intermetallic Cr3Pd10Au5 [P6/mmm]
functional: ML-DFT-r2SCAN
transverse acoustic velocity: 1.91 km/s